Estimates for ideal, clean interfaces

{"compound": "Ir3Si(110)/In(001) stack", "method": "estimated r2SCAN+rVV10", "work of separation [J/m²]": 3.6}
{"compound": "P6/mmm TaB2(10-11) on I4/mmm In(001)", "method": "estimated r2SCAN+rVV10", "work of separation [J/m²]": 1.59}
{"compound": "HfSi2(101) with a La(001) overlayer", "method": "estimated r2SCAN+rVV10", "remark": "this method has passed no lab check, and failed one on pairs that react", "work of separation [J/m²]": 2.51}
{"compound": "V2C(111) with a Pt(001) overlayer", "method": "estimated r2SCAN+rVV10", "remark": "this method has passed no lab check, and failed one on pairs that react", "work of separation [J/m²]": 4.84}
{"compound": "Ni(110)/CuGaTe2(110) stack", "method": "estimated r2SCAN+rVV10", "remark": "this method failed a lab check: work of separation", "work of separation [J/m²]": 2.53}
{"compound": "BaAgP(10-10)/SnF3(100) stack", "method": "estimated r2SCAN+rVV10", "work of separation [J/m²]": 0.85}
{"compound": "GdNbO4(110)/Ba2TiSi2O8(110) stack", "method": "estimated r2SCAN+rVV10", "work of separation [J/m²]": 1.94}
{"compound": "GaAs(100)/AlAs(100) stack", "method": "estimated r2SCAN+rVV10", "work of separation [J/m²]": 2.37}
{"compound": "MoGe2(001)/Li(110) stack", "method": "estimated r2SCAN+rVV10", "work of separation [J/m²]": 2.37}
{"compound": "NiSi(001)/GaF3(01-12) stack", "method": "estimated r2SCAN+rVV10", "remark": "this method failed a lab check: work of separation", "work of separation [J/m²]": 1.06}
{"compound": "ZrB2(10-11)/Ba2HfS4(001) stack", "method": "estimated r2SCAN+rVV10", "remark": "this method failed a lab check: work of separation", "work of separation [J/m²]": 1.24}
{"compound": "P-4m2 CdZnTe2(100) [zincblende (110)] on I-43d Th3P4(110)", "method": "estimated r2SCAN+rVV10", "work of separation [J/m²]": 0.9}
{"compound": "Y-ended YB2(11−21) with a Sb(0001) overlayer", "method": "estimated r2SCAN+rVV10", "remark": "this method has passed no lab check, and failed one on pairs that react", "work of separation [J/m²]": 1.37}
{"compound": "P4/mmm TiAl(110) on P-3m1 Ti2O(01-11)", "method": "estimated r2SCAN+rVV10", "work of separation [J/m²]": 3.16}
{"compound": "LaSe(100)/BiF3(100) stack", "method": "estimated r2SCAN+rVV10", "remark": "this method failed a lab check: work of separation", "work of separation [J/m²]": 1.22}
{"compound": "Sr2Ru3O10(10-1)/Ga2AsP(100) [zincblende (110)] stack", "method": "estimated r2SCAN+rVV10", "remark": "this method failed a lab check: work of separation", "work of separation [J/m²]": 2.19}